Task: estimate the ML-r2SCAN+rVV10 result for Li2MgSnS4 in #31.
Answer: vibrational free energy F_vib at T = 100 K 43.4 meV per atom

Task: estimate the ML-DFT (r2SCAN) result for La2PtO4 in #55 (at 300 K).
Answer: phonon frequency below which 90% of the heat is carried 203 1/cm

Q: What does ML-hybrid DFT (HSE06) give for Na3IBr2 in P-3m1?
A: The predicted lowest direct bandgap including spin-orbit interaction is 4.37 eV.

Q: What does ML-r2SCAN, of the electrons alone, at long wavelengths give for Sr2Gd2O5 in #67?
A: The refr. index is 1.97.